ML-r2SCAN+rVV10 gives glassy Ge0.15As0.24Sb0.33Te0.28 (remark: a learned potential made the glass) a ρ of 5.67 g cm⁻³. ML-HSE06 gives interstitial Sb in Sc3In2Sb5O20 (Pnc2) (remark: further charges may be stable) a transition level ε(+/0) measured from the VBM of 3.53 eV. ML-HSE06 predicts that RhGeTe (Pbca) has a predicted bandgap of 0.71 eV. ML-HSE06 gives Al on Hf's site in Hf3N4 (I-43d) (remark: further charges may be stable) a transition level ε(0/-) measured from the VBM of 0.00 eV. ML-r2SCAN gives In2C (P21) a heat of formation of 0.01 eV/atom. ML-r2SCAN gives NaYbIrH6 (F-43m) (at 300 K) a lattice thermal conductivity κ_pure of isotopically pure material of 4.4 W/m·K. ML-r2SCAN predicts that MgCaGa4 (Immm) has an intraband plasma frequency of 4.79 eV. ML-HSE06 predicts that an Y_Cd center in Cd2ZnPdO5 (Cmc21) (remark: further charges may be stable) has a transition level ε(+/0) measured from the VBM of 1.46 eV.